interface of Ba0.5Pb0.5TiO3 with AgNbO3, strained to SrHfO3 (001) | an ML model of a dielectric-dependent hybrid+SOC (remark: this method failed a lab check) | CBM of AgNbO3 relative to Ba0.5Pb0.5TiO3: -0.33 eV
monoclinic Al2Si2O7 [No. 12], V_O, in the growth limit that most favours this defect | ML-r2SCAN with HSE06 band edges (remark: further charges may be stable) | formation energy for E_F in the middle of the band gap: 1.17 eV
orthorhombic LiGaOS [No. 26] | ML-DFT-r2SCAN | hole effective mass m_p*: 1.25 m0
triclinic Ba7Mg7TiZn2O18 [No. 2] | ML-DFT-HSE06 | high-frequency dielectric constant: 3.54
tetragonal PtPd [No. 123] | ML-PBEsol+SOC | bulk resistivity at room temperature: 10.5 μΩ-cm
amorphous Al85P10Sr5 oxide | ML-r2SCAN with HSE06's shift (remark: a learned potential made the glass; this method failed a lab check) | predicted Tauc-plot optical bandgap: 5.87 eV
SiZnNaYOx glass (Si:Zn:Na:Y = 50:38:7:5) | ML-r2SCAN+rVV10 (remark: a learned potential made the glass) | Young's modulus (Y): 70 GPa
amorphous Ti51La26Al14Nb9 oxide | ML-r2SCAN with HSE06's shift (remark: a learned potential made the glass; this method failed a lab check) | predicted Tauc-plot optical bandgap: 4.33 eV
tetragonal Li2AgTaTe4 [No. 111], Ta_Li | ML-r2SCAN+rVV10 with HSE06 band edges (remark: further charges may be stable) | (1+/0) thermodynamic transition level above the valence band edge: 0.92 eV
cubic Ge10Te3 [No. 204] | ML-r2SCAN+rVV10 (remark: without LO-TO splitting) | top zone-centre optical mode: 268 1/cm
hexagonal MgGa2TiO6 [No. 186] | ML-DFT-r2SCAN | direction-averaged coefficient of linear thermal expansion (CLTE) at 300 K: 7.3 ×10⁻⁶ K⁻¹
Zr–Ti–Si glass (57 at.% Zr, 12 at.% Ti and 31 at.% Si) | ML-DFT-r2SCAN (remark: a learned potential made the glass; the modulus is about 15% above a fully relaxed glass's) | Young's modulus (Y): 124 GPa
cubic SrHfBi [No. 216] | ML-DFT-r2SCAN (remark: without LO-TO splitting) | top zone-centre optical mode: 148 1/cm
tetragonal NiZn2F6 [No. 136] | ML-DFT-HSE06 | high-frequency dielectric constant: 2.36
a-Ti0.7Zr0.3O2 on top of Si | ML-r2SCAN with hybrid band edges (remark: a learned potential made the glass; this method failed a lab check) | CBM of Ti0.7Zr0.3O2 relative to Si: 0.25 eV
hexagonal Zr2InC [No. 194], (10-12) facet | ML-DFT-PBEsol | workfunction: 3.33 eV
cubic Zr12ZnBiPd2 [No. 200] | ML-DFT-r2SCAN | predicted bandgap: 0.00 eV
hexagonal PdPb [No. 194], (10-10) facet | ML-DFT-r2SCAN | sulfur adsorption energy calculated with the r²SCAN functional: -0.41 eV
tetragonal V7Ti5 [No. 123], (103) facet | ML-DFT-r2SCAN | surface energy per unit area: 2.20 J/m²
tetragonal Zn3Co4Al [No. 139] | ML-DFT-PBEsol | bulk resistivity at room temperature: 10.7 μΩ-cm
cubic Ba2UMoO6 [No. 225] | ML-r2SCAN+U | predicted bandgap: 1.82 eV
tetragonal Hf4PdZn3 [No. 123] | ML-DFT-r2SCAN | formation energy: -0.33 eV/atom
hexagonal YNiAu4 [No. 187] | ML-DFT-r2SCAN | plasma frequency: 4.53 eV
tetragonal SeF4 [No. 76] | ML-r2SCAN+rVV10 | predicted bandgap: 5.25 eV
TaN(100)/α-In2Se3 monolayer (octahedral In down) junction | ML-r2SCAN+rVV10 with HSE06 band edges (remark: this method failed a lab check) | n-type Schottky barrier: -0.29 eV
Ti2GaN(0001) on InGaZnO4(11-20) | ML-r2SCAN+rVV10 with HSE06 band edges (remark: this method failed a lab check) | n-type Schottky barrier: -0.21 eV
trigonal CuTe [No. 156], (10-10) facet | ML-DFT-r2SCAN | r²SCAN adsorption energy of NH3: -0.67 eV
WIr/c-BN(001) Schottky contact | ML-DFT-r2SCAN | interface energy: 4.41 J/m²
Co–Si–P glass (63 at.% Co, 26 at.% Si and 11 at.% P) | ML-DFT-r2SCAN (remark: a learned potential made the glass) | E_form: -0.22 eV/atom
tetragonal YNi2Ge2 [No. 139] | ML-DFT-r2SCAN (remark: without LO-TO splitting) | top zone-centre optical mode: 264 1/cm
interface of β-Al0.25In0.25Ga1.5O3 with β-Al1.5Ga0.5O3, strained to β-AlIn0.25Ga0.75O3 (001) | an ML model of a dielectric-dependent hybrid+SOC (remark: this method failed a lab check) | CBM of β-Al1.5Ga0.5O3 relative to β-Al0.25In0.25Ga1.5O3: 1.30 eV
Fm-3m Pt(110) on P63/mmc BN(0001) | ML-r2SCAN+rVV10 with HSE06 band edges (remark: this method failed a lab check) | n-type Schottky barrier: 2.91 eV